| crystal | space group | method | width of the largest phonon bandgap [cm^-1] |
|---|---|---|---|
| orthorhombic MgTe2O5 | Pbcn | ML-DFT (r2SCAN) | 66 |
| double perovskite LiBa2IO6 | - | ML-DFT (r2SCAN) | 105 |